These calculated values have been blurred a little, so none is exact

monoclinic HfO$_{2}$, Ca$_\text{Hf}$-Y$_\text{Hf}$ / approximate HSE06 (remark: the host may rearrange around Ca_Hf–Y_Hf(0); the host may rearrange around Ca_Hf–Y_Hf(-1)) / (0/−1) acceptor level above the valence band: 1.41 eV